(001) monoclinic C$_6$Ga$_2$Mg$_4$Mo$_6$Ta$_3$ surface (#12) / an ML model of the study of adsorption in HSE06 (starting from r2SCAN's structures) / HSE06 ΔE$_{ads}$(C): 3.97 eV
non-crystalline 93PbO–7TeO$_2$ (mol%) / ML-r2SCAN+rVV10 (remark: a learned potential made the glass) / elastic modulus: 29.4 GPa
monoclinic Ca$_{12}$Ni$_2$RhZn$_3$ (#15) / ML-r2SCAN / shear modulus of elasticity: 12.5 GPa
Td-WTe$_2$/single-layer HfS$_2$ contact / ML-r2SCAN+rVV10 / rigid work of separation: 0.25 J m-2
chalcopyrite CuBS$_2$(101)/SiO$_2$(100) [P4$_1$2$_1$2] interface / ML-r2SCAN+rVV10 (remark: this method failed a lab check) / ideal work of separation (W$_{sep}$): 1.71 J m-2
BeS (F-43m), Cl on S's site / ML-r2SCAN with HSE06 band edges (remark: further charges may be stable) / (+/0) donor level above the valence band: 3.97 eV
tetragonal Ag$_3$Mn$_2$ (#83) / ML-r2SCAN / shear modulus of elasticity: 37.1 GPa
orthorhombic HfO$_6$S (#62), S vacancy hopping, ion charge: 3, path: the easiest / ML-HSE06 on a learned potential's paths / migration barrier: 2.12 eV
monoclinic ordered RuSe$_{0.25}$S$_{1.75}$ (#6), F on the S site, at the chemical potential limit most favorable to the defect / ML-r2SCAN+rVV10 with HSE06 band edges (remark: further charges may be stable) / ΔH$_f$ (E$_F$ = E$_{VBM}$ + E$_g$/2): 1.29 eV
(101) tetragonal ordered LaHf$_{0.75}$Zr$_{2.25}$ surface (#139) / ML-r2SCAN / work function φ: 3.23 eV
YSe on β-Ga2O3(-201) / ML-r2SCAN with HSE06 band edges (remark: this method failed a lab check) / Schottky barrier Φ$_n$: -0.15 eV
cubic AgF$_6$Sb (#206), vacancy on the F sublattice, at the chemical potential limit most favorable to the defect / ML-r2SCAN with HSE06 band edges (remark: further charges may be stable) / ΔH$_f$ (E$_F$ = E$_{VBM}$ + E$_g$/2): 1.32 eV
Cu2WS4 (I-42m), interstitial Fe / an ML model of the study of a defect (r2SCAN+rVV10, against HSE06's band edges) (remark: further charges may be stable) / energy of formation of the defect with the Fermi energy at the gap centre, in the growth limit that favours it: 2.51 eV
(11-2) monoclinic Ag$_4$Al$_3$Zn$_2$ surface (#12) / ML-r2SCAN / work function φ: 4.45 eV
(112) tetragonal Ga$_2$Pt$_7$Zn surface (#139) / ML-r2SCAN / work function φ: 5.06 eV
(001) tetragonal As$_{16}$Cd$_4$CrIn$_7$Te$_4$ surface (#82) / ML-r2SCAN+rVV10 / surface energy: 0.67 J m-2
cubic CMg$_3$Zr$_3$ (#227) / ML-r2SCAN / ΔH$_f$: -0.28 eV atom⁻¹
IrNiGa (Pnma), (001) surface / ML-r2SCAN / surface energy: 1.94 J m-2
orthorhombic AsO$_5$V (#19) / ML-r2SCAN / average linear thermal expansion coefficient at 300 K: 11.0 ppm/K
orthorhombic Cr$_3$IrMgMn$_2$S$_{12}$ (#74) / ML-HSE06 / predicted energy band gap: 0.03 eV
interface of β-(Al$_x$Ga$_{1-x}$)$_2$O$_3$ (x = 0.75) with β-(Al$_x$Ga$_{1-x}$)$_2$O$_3$ (x = 0.625), coherently strained to (010)-oriented β-Al$_{0.5}$Ga$_{1.5}$O$_3$ / an ML model of a dielectric-dependent hybrid with spin–orbit coupling (remark: this method failed a lab check) / conduction band lineup (β-Al$_{1.25}$Ga$_{0.75}$O$_3$ measured from β-Al$_{1.5}$Ga$_{0.5}$O$_3$): -0.19 eV
tetragonal AgGeLiMgS$_4$ (#82) / ML-HSE06+D3 / predicted energy band gap: 3.26 eV
monoclinic Ca$_4$La$_2$O$_{16}$Rh$_3$Sr (#4), at a temperature of 300 K / ML-r2SCAN / isotope-pure lattice thermal conductivity (LTC): 2.02 W/m-K
rhombohedral BaGeIrSr (#160) / ML-r2SCAN+rVV10 / bare plasma frequency ω$_{pl}$: 3.19 eV